Estimated by a model fitted to DFT

hafnon, HfSiO4, Be on Hf's site next to C on Si's site
functional: ML-predicted HSE06
remark: shallow levels aren't counted
ε(+2/+1) above the valence band maximum: 0.25 eV

cubic GaAs, Sn on Ga's site next to W on Ga's site
functional: estimated HSE06
remark: shallow levels aren't counted
ε(+2/+1) above the valence band maximum: 0.79 eV

2H-MoS2, Y_Mo-S_i complex
functional: ML-HSE06
remark: shallow levels aren't counted
transition level above valence band (-1/-2): 1.03 eV

InGaZnO4 in P2/m, Na_In-Sc_In complex, an ordered alloy
functional: estimated HSE06
remark: shallow levels aren't counted
transition level above valence band (-1/-2): 1.02 eV

zinc-blende ZnSe in F-43m, F on Se's site next to Nb on Zn's site
functional: ML-predicted HSE06
remark: shallow levels aren't counted
position of the 0/-1 level above the VBM: 2.37 eV

bixbyite Y2O3, indium atom occupying an yttrium site next to lanthanum replacing an yttrium atom
functional: ML-estimated HSE06
remark: shallow levels aren't counted
energy of the 0/-2 transition above the valence band top: 5.27 eV

rutile TiO2, extra H atom between lattice sites and the Ca-on-Ti substitution side by side
functional: ML-HSE06
remark: shallow levels aren't counted
+1/-1 level relative to the VBM: 0.53 eV

wurtzite AlN in P63mc, 1NN complex of substitutional Fe on the Al site with Cl substituting for N
functional: estimated HSE06
remark: shallow levels aren't counted
transition level above valence band (0/-1): 5.27 eV

monoclinic HfO2, Y on Hf's site next to interstitial Be
functional: ML-estimated HSE06
remark: shallow levels aren't counted
thermodynamic +1/-1 level above the valence band: 4.58 eV

cubic diamond (C), Ag_C substitutional defect and Si at a site normally held by C side by side
functional: ML-HSE06
remark: shallow levels aren't counted
thermodynamic 0/-1 level above the valence band: 1.55 eV

quartz (SiO2) in P3221, missing Si atom beside substitutional Mg on the Si sublattice
functional: ML-HSE06
remark: shallow levels aren't counted
transition level above valence band (-2/-4): 5.88 eV

quartz-type GeO2, H at an interstitial site adjacent to interstitial H
functional: surrogate HSE06
remark: shallow levels aren't counted
transition level above valence band (+2/0): 3.14 eV

α-Al2O3, complex of a Sn_Al substitution and a C interstitial
functional: ML-estimated HSE06
remark: shallow levels aren't counted
thermodynamic charge transition level (+2/+1) from the valence band: 3.26 eV

beta-Si3N4, Ge_Si-P_Si pair
functional: estimated HSE06
remark: shallow levels aren't counted
energy of the -3/-5 transition above the valence band top: 5.65 eV

monoclinic ZrO2 in P21/c, nearest-neighbour configuration of the Nb_Zr substitutional defect and the Ag-on-Zr substitution
functional: estimated HSE06
remark: shallow levels aren't counted
transition level above valence band (+1/0): 0.74 eV

diamond-cubic Ge in Fd-3m, interstitial Li next to interstitial vanadium (V, which isn't a vacancy)
functional: surrogate HSE06
remark: shallow levels aren't counted
(1+/2+) defect level above the top of the valence band: 0.33 eV

hexagonal La2O3, Cd on the La site next to Ge substituting for La
functional: ML-estimated HSE06
remark: shallow levels aren't counted
-4/-6 level, VBM-referenced: 5.3 eV

CuAu-I ordered InGaAs2 in P-4m2, Fe at a Ga site next to Sn at a Ga site, an ordered alloy
functional: ML-predicted HSE06
remark: shallow levels aren't counted
thermodynamic charge transition level (+1/0) from the valence band: 0.11 eV

bixbyite In2O3, H_i defect directly beside Ga at a site normally held by O
functional: ML-estimated HSE06
remark: shallow levels aren't counted
transition level above valence band (+4/+2): 1.48 eV

bulk 2H-WS2, O_S-Sc_W complex
functional: surrogate HSE06
remark: shallow levels aren't counted
(-1/-2) level measured from the valence band maximum: 0.74 eV

Si-I, interstitial Cr next to interstitial Na
functional: surrogate HSE06
remark: shallow levels aren't counted
+2/+1 charge-state transition energy above the VBM: 0.66 eV

wurtzite zinc oxide, vanadium interstitial paired with lithium at the zinc position
functional: ML-estimated hybrid DFT (HSE06)
remark: shallow levels aren't counted
(+/0) charge transition level above the VBM: 2.46 eV

wurtzite GaN in P63mc, Si_Ga-O_i pair
functional: surrogate HSE06
remark: shallow levels aren't counted
ε(+1/-1) − E_V: 2.28 eV

4H-SiC, nearest-neighbour configuration of the Fe_i defect and interstitial Mn
functional: ML-estimated HSE06
remark: shallow levels aren't counted
position of the +1/0 level above the VBM: 2.28 eV